Estimates from a network trained on simulations for materials that may not exist (not simulated directly).

V_Ba in orthorhombic Bi₂CaBa₂ [#36] (in the growth limit that most favours this defect) was studied in ML-r2SCAN with HSE06 band edges (remark: further charges may be stable), where its defect formation enthalpy with the Fermi energy at midgap equals 2.05 eV.

Gallium diffusing interstitially in cubic GaAs (gallium(III) arsenide) [#216] (ion charge: 3, path: the easiest) was studied in ML-r2SCAN on a learned potential's paths, where its Em equals 0.76 eV.

Within ML-r2SCAN, rhombohedral LaKN₂H₂ [#166] is found to have a high-frequency dielectric constant ε∞ (r2SCAN) of 4.20.

Within ML-r2SCAN, triclinic ZnZr₂CaSr₅O₁₁ [#2] is found to have a shear modulus of 61 GPa.

Sn vacancy in Ca2Tl6Sn4Te9 [Pc] was studied in ML-HSE06 (remark: further charges may be stable), where its ε(0/-) − Ev equals 0.00 eV.

Within ML-r2SCAN+rVV10 with HSE06 band edges, a SmRh(110)/TlBiTe₂(011̄2) Schottky contact (remark: this method failed a lab check; 4f levels left out) is found to have an n-type barrier height of -0.21 eV.

Within ML-HSE06+SOC, the Ga₀.₂₅In₀.₇₅P/In₀.₆₈₇₅Al₀.₂₅Ga₀.₀₆₂₅As₀.₉₃₇₅P₀.₀₆₂₅ heterojunction on a (001) GaAs substrate (remark: this method failed a lab check) is found to have a hole barrier from In₀.₇₅Ga₀.₂₅P into In₀.₆₈₇₅Al₀.₂₅Ga₀.₀₆₂₅As₀.₉₃₇₅P₀.₀₆₂₅ of -0.46 eV.

Within ML-r2SCAN, the (20-1) surface of Cu2Fr2TeS3 [C2] is found to have a specific surface energy of 0.14 J/m^2.

Neutral V_Li in orthorhombic BiLiS₂ [#62] (Li-rich) was studied in ML-r2SCAN, where its defect formation energy equals 3.43 eV.

a Ti(0001)/tetragonal BaTiO₃(100) junction, coincidence cell 3 was studied in ML-r2SCAN+rVV10 (remark: this method failed a lab check), where its work per unit area to separate the interface into two free surfaces equals 3.31 J/m^2.

Hᵢ in β-thorium(IV) chloride (in the growth limit that most favours this defect) was studied in ML-r2SCAN+rVV10 with HSE06 band edges (remark: further charges may be stable), where its defect formation enthalpy with the Fermi energy at midgap equals 1.71 eV.

YCoCu4 [Cmcm] was studied in ML-r2SCAN, where its incompressibility equals 120 GPa.

Within ML-r2SCAN with HSE06 band edges, Se on Ga's site in Ga4Se3 [Pnnm] (in the growth that favours it most) (remark: further charges may be stable) is found to have a defect formation enthalpy with the Fermi energy at midgap of 1.70 eV.

Within ML-r2SCAN+rVV10, bilayer YTe₃ (remark: this method failed a lab check) is found to have an energy per unit area required to separate the layers of 0.380 J/m^2.

Within ML-r2SCAN, the orthorhombic PtHo (001) surface [#62] is found to have a work function φ of 3.26 eV.

a-B-Hf-O-N (cation ratio B:Hf = 54:46, N/(N+O) = 0.48) was studied in ML-r2SCAN+rVV10 (remark: a learned potential made the glass), where its Young's modulus equals 123 GPa.

Within ML-r2SCAN with HSE06 band edges, Cl on O's site in Ga4SnO7 [Pmn21] (in the growth that favours it most) (remark: further charges may be stable) is found to have a defect formation enthalpy with the Fermi energy at midgap of 0.50 eV.

Mg_Y in tetragonal CuYOSe [#129] (in the growth limit that most favours this defect) was studied in ML-r2SCAN with HSE06 band edges (remark: further charges may be stable), where its defect formation enthalpy with the Fermi energy at midgap equals 0.22 eV.

Within ML-r2SCAN with HSE06 band edges, the Hf₂Ni/Si(111) interface (remark: this method failed a lab check) is found to have an n-type barrier height of 0.38 eV.

C26H22Br2N2O2 [P-1] was studied in ML-r2SCAN+rVV10, where its ΔHf equals -0.07 eV per atom.

Within ML-r2SCAN+rVV10, single-layer MoS₂ in contact with Zr(0001) is found to have a work of separation without relaxation of 3.04 J/m^2.

the hexagonal PbRhTb (112̄1) surface [#189] was studied in ML-RPBE, where its RPBE adsorption energy of CO equals -1.56 eV.

Within ML-r2SCAN, triclinic FeRb₄SbTe₂O₁₂ [#1] is found to have an estimated electronic band gap of 1.51 eV.

Within ML-r2SCAN+rVV10, the TaN(001) (rock salt structure)–AgMg(110) interface (remark: this method failed a lab check) is found to have a reversible work per unit area to separate the interface into two free surfaces of 1.75 J/m^2.